| Formula | Theory | Remark | Interfacial work of separation [J m-2] |
|---|---|---|---|
| MoB2 (10−14) with a Tl (0001) overlayer | ML-r²SCAN+rVV10 | this method failed a lab check | 1.60 |